Zn7BeTeSe7 (space group P3m1) / ML-DFT-HSE06 / high-frequency dielectric constant 6.12
orthorhombic Cu2CdSnS4 (CCdTS) (space group Pmn2_1) / ML-DFT-HSE06 / high-frequency dielectric constant 7.07